Rough figures, taken from calculations and perturbed at random

approximate HSE06 gives the Zr vacancy directly beside the F-on-O substitution in ZrSiO4 (I41/amd) (remark: the host may rearrange around F_O–v_Zr(+2); a lower state of F_O–v_Zr(+2) may be missing; the host may rearrange around v_Zr(+1); a lower state of v_Zr(+1) may be missing) a fixed-charge binding energy for F_O(+1) + v_Zr(+1) → F_O–v_Zr(+2) of 1.62 eV.

approximate HSE06 predicts that substitutional Mg on the Hf site directly beside W on the Hf sublattice in HfZrO4 (Pc) (an ordered alloy) (remark: some electrons of Mg_Hf–W_Hf(-5) may be the host's own; Mg_Hf–W_Hf(-5) may not be converged; some electrons of W_Hf(-3) may be the host's own) has a complex binding energy for total charge -5 of -0.77 eV.

approximate HSE06 predicts that a single Li atom replacing Al next to Ge occupying one Al site in wurtzite AlN has an energy gain upon Ge_Al(+1) + Li_Al(0) → Ge_Al–Li_Al(+1) of 0.49 eV.

approximate HSE06 predicts that the La_Hf-Y_Hf complex in HfO2 (Pca21) has an energy released by the reaction La_Hf(-1) + Y_Hf(-1) → La_Hf–Y_Hf(-2) of -0.6 eV.

approximate HSE06 predicts that a nearest-neighbor pair of a Si_C substitution and O substituting for C in 4H-SiC has a binding energy (positive if they attract) (O_C(+2) + Si_C(0) → O_C–Si_C(+2)) of 0.04 eV.

approximate HSE06 gives a P atom occupying a N site beside Mg at a Ga site in wurtzite GaN (remark: Mg_Ga–P_N can rearrange into a lower defect) a binding energy of the complex formed via Mg_Ga(-1) + P_N(0) → Mg_Ga–P_N(-1) of -0.07 eV.

approximate HSE06 predicts that Al on Zn's site next to interstitial O in InGaZnO4 (P2/m) (an ordered alloy) has a binding energy, neutral complex from neutral partners of 0.65 eV.

approximate HSE06 predicts that a Li atom at an interstitial site beside a Ge vacancy in germanium (remark: the atom fills the vacancy) has a binding energy with pair and constituents neutral of 1.1 eV.

approximate HSE06 predicts that Mo on In's site next to Si on In's site in c-In2O3 has a binding energy of the +2 complex of 0.13 eV.

approximate HSE06 gives Li substituting for Ga next to F substituting for O in β-Ga2O3 an energy released by the reaction F_O(+1) + Li_Ga(0) → F_O–Li_Ga(+1) of 1.43 eV.

approximate HSE06 gives N substituting for O next to N in place of one O atom in bixbyite Sc2O3 (remark: the host may rearrange around N_O–N_O(+4)) a binding energy at E_F = the host's own trapped hole's level of -1.76 eV.

approximate HSE06 predicts that Ca on Al's site next to Y on Al's site in α-Al2O3 (R-3c) has a charge-neutral pair binding energy of 0.5 eV.